Surrogate-model predictions

Within ML-predicted r2SCAN+rVV10, Im-3m K(110) on R-3c Ga2O3(01-12) (remark: this method failed a lab check: work of separation) is found to have a work of separation of 0.94 J/m². Within ML-predicted r2SCAN+rVV10, IrO2(110) (P42/mnm) on an YAg(111) (Pm-3m) substrate is found to have a work of separation of 4.31 J/m². Within ML-predicted r2SCAN+rVV10, Ag2GeS3(110) (Cmc21) on a CsS(011) (Immm) substrate is found to have a work of separation of 0.31 J/m². GaS(0001) (P63/mmc) on a 4H SiC(0001)B substrate was studied in ML-predicted r2SCAN+rVV10, where its work of separation equals 0.58 J/m². RuB2(110) (Pmmn) on a Sr2NI(0001) (R-3m) substrate was studied in ML-predicted r2SCAN+rVV10 (remark: this method failed a lab check: work of separation), where its work of separation equals 0.3 J/m². Within ML-predicted r2SCAN+rVV10, P41212 Ti5Si4(001) on I41/amd MoB(001) is found to have a work of separation of 3.88 J/m². HoHg(110) (Pm-3m) on a Bi2Se3(0001) (R-3m) substrate was studied in ML-predicted r2SCAN+rVV10 (remark: this method failed a lab check: work of separation), where its work of separation equals 1.62 J/m². Within ML-predicted r2SCAN+rVV10, I4/mmm TaNi2(112) on P42/mnm MgF2(110) (remark: this method failed a lab check: work of separation) is found to have a work of separation of 0.87 J/m².